1. TlInMoO6 [Pccn, No. 56]: ML-r2SCAN CBM effective mass 0.7 m0
2. Cu3Nb2O8 [P-1, No. 2], Cu–Nb antisite pair, charge: 0: ML-r2SCAN formation energy of a pair of neighbouring anti-site defects 2.1 eV
3. Ba2MgTeO6 [C2/m], Mg on Te's site: ML-r²SCAN with HSE06 band edges (remark: further charges may be stable) trap level Et − Ev (0/1-) 1.1 eV
4. GaSb0.4375As0.5625/Mg0.3125Hg0.6875Se heterojunction on ZnTe(001): ML-HSE06 with spin–orbit coupling (remark: this method failed a lab check) conduction-band offset (Hg0.6875Mg0.3125Se minus GaAs0.5625Sb0.4375) -0.6 eV
5. Cu3P4S3Br3 [Pnma], interstitial H: ML-r²SCAN with HSE06 band edges (remark: further charges may be stable) trap level Et − Ev (0/1-) 1.4 eV
6. amorphous Sb15Ge17In37S31: ML-r²SCAN+rVV10 (remark: a learned potential made the glass) Young's modulus E 43 GPa
7. Al3Ga2I6Br9 [Cc]: ML-HSE06 predicted Eg 3.7 eV
8. Ag3AlGe2 [P-4m2, No. 115], neutral silver-site vacancy, at the Ag-rich extreme: ML-r2SCAN E_f 0.4 eV